# Values estimated by a neural network

| compound | space group | functional | enthalpy of formation [eV atom⁻¹] |
|---|---|---|---|
| K2S | P63/mcm, no. 193 | ML-optB86b-vdW | -1.14 |
| K2Cu2SnTe4 | Ibam, no. 72 | ML-DFT-r2SCAN | -0.56 |
| Ho2Sn2IrO5 | P1, no. 1 | ML-r2SCAN+rVV10 | -2.47 |
| Ti8GaAu3 | P4/mmm, no. 123 | ML-DFT-r2SCAN | -0.38 |